Surrogate-model predictions

film of IrSi(101) (Pnma) on NbP(001) (I41md) by ML-predicted r²SCAN+rVV10 => ideal work of separation 4.23 J/m^2
Fm-3m Pd(100) on P63/mmc MoS2(0001) by ML-predicted r²SCAN+rVV10 (remark: this method failed a lab check: work of separation) => ideal work of separation 1.72 J/m^2